Machine-learning estimates, not calculations

crystal; method; remark; result
P-3m1 NiTe2(0001) on P-3m1 Ho2O2Se(0001); ML-r2SCAN+rVV10; this method failed a lab check: work of separation; work per unit area to separate the interface into two free surfaces 0.53 J/m²
beryllium oxide (10−10) (wurtzite type) covered by aluminum(001); ML-r2SCAN+rVV10; this method failed a lab check: a work of adhesion's change between two substrates; reversible work per unit area to separate the interface into two free surfaces 0.41 J/m²
cubic scandium monosulfide (100)/rhombohedral thallium antimony telluride (11-20) stack; ML-r2SCAN+rVV10; this method failed a lab check: work of separation; work per unit area to separate the interface into two free surfaces 0.57 J/m²
cubic xenon(111)/hexagonal molybdenum ditelluride (0001) stack; ML-r2SCAN+rVV10; -; work per unit area to separate the interface into two free surfaces 0.18 J/m²
R-3m B13C2(01-15) on R-3 CaSnO3(01-12); ML-r2SCAN+rVV10; this method failed a lab check: work of separation; work per unit area to separate the interface into two free surfaces 2.49 J/m²
cubic cadmium selenide (110)/cubic rubidium hexachlorotellurate (110) stack; ML-r2SCAN+rVV10; -; work per unit area to separate the interface into two free surfaces 0.19 J/m²
orthorhombic zirconium monogermanide (110)/trigonal CaZn2As2(10-11) stack; ML-r2SCAN+rVV10; this method failed a lab check: work of separation; work per unit area to separate the interface into two free surfaces 1 J/m²
Fm-3m Fe3Si(110) on Cmcm YGe3(010); ML-r2SCAN+rVV10; -; work per unit area to separate the interface into two free surfaces 3.2 J/m²